# Properties predicted by machine learning for known or invented materials

When Na on Mg's site in Mg2Ge2Sb3P in C2 is calculated with an ML model of the study of a defect (r2SCAN, against HSE06's band edges, with one trapped carrier's self-interaction removed) (remark: further charges may be stable), the defect formation energy at mid-gap under the most favorable growth conditions is 1.06 eV. When O72SbTa15Zn32 (0001) in P3, trigonal (from the bulk band edges) is calculated with ML-DFT (r2SCAN), the ionisation energy is 6.73 eV.